Ti5In2C2Se4O (space group I-4) / ML-DFT-r2SCAN / crystal binding energy relative to isolated atoms: 5.3 eV per atom